Q: What does ML-r2SCAN+rVV10 give for tetragonal K<sub>2</sub>BaAg<sub>2</sub>Sb<sub>2</sub> in I-4?
A: The cell volume per atom is 32.3 Å3/atom.

Task: estimate the ML-r2SCAN meta-GGA result for rhombohedral Mg<sub>2</sub>Ni<sub>3</sub>O<sub>5</sub> in R-3m.
Answer: cell volume per atom 9.16 Å3/atom